Learned estimates of DFT results for materials that may not exist (not calculations).

ML-r2SCAN+rVV10 with HSE06 band edges run on TaN(10-10) (P-6m2) on a cubic ZnSe₂(100) substrate (remark: this method failed a lab check) finished: n-type barrier height = 1.4 eV
ML-RPBE run on SmNi₆Ge₄ (10-10) surface [P-6m2] finished: CH₃ adsorption energy (RPBE) = 0.5 eV